Wherever a method is named below, the value is a machine-learned estimate of what it would give, not a calculation or measurement. Some random noise has been added.

In ML-estimated r2SCAN, the interfacial dopant segregation energy associated with interstitial S at the interface between Pt2Si and SiGe (110) (remark: an idealized interface) is -1.7 eV.
For the Au (001)/TaN-terminated ε-Fe2N-type Ta2N (10-11) junction incorporating 2/3 ML of O (remark: this method has passed no lab check, and failed one on pairs that react), the relaxed separation energy per unit area expected from ML-estimated r2SCAN+rVV10 is 0.6 J/m2.
ML-estimated HSE06 predicts the complex binding energy (sum of the two neutral formation energies minus that of the neutral pair) for Si occupying one Se site as a nearest neighbour of the B adatom in monolayer MoSe2 to be 1.65 eV.
ML-estimated r2SCAN | one Na atom in an interstitial position at the interface of Ta on SiGe (110) (remark: an idealized interface) | interface segregation energy (referenced to the dopant inside the semiconductor, negative if the best interface site attracts it) | -1.7 eV
The ML-estimated HSE06 binding energy (positive if they attract) (between neutral defects) for a defect pair of Cl replacing O and Mo replacing In in cubic indium oxide is -0.4 eV.
Method: ML-estimated HSE06; property: complex binding energy (positive means attraction) for neutral pair from neutral constituents; structure: a pair made of a sodium interstitial and substitutional antimony in diamond cubic Si; value: 0.2 eV.
Going by ML-estimated HSE06, the E<sub>b</sub> for neutral defects (energy released on pairing) for a vacancy–Sb defect pair (V<sub>Te</sub>–Sb<sub>Te</sub>) in zinc telluride (ZnTe) (F-43m, cubic) should be 1.6 eV.
